Machine-learning estimates, not calculations

Within ML-r²SCAN+rVV10, Cs2SnCl6(111) (Fm-3m) on a CaMg2N2(0001) (P-3m1) substrate is found to have an interface separation energy of 0.6 J/m².
Within ML-r²SCAN+rVV10, HoHg(111) (Pm-3m) on a MgTa2O6(101) (P42/mnm) substrate (remark: this method failed a lab check: work of separation) is found to have an interface separation energy of 1.9 J/m².
GeS(001) (Pnma) on a Sr3GeO(100) (Pnma) substrate was studied in ML-r²SCAN+rVV10, where its interface separation energy equals 1.2 J/m².
Within ML-r²SCAN+rVV10, Sr(001) on GaN(11−20) (wurtzite structure) (remark: this method failed its lab check) is found to have a work of interfacial separation per unit area of 1.6 J/m².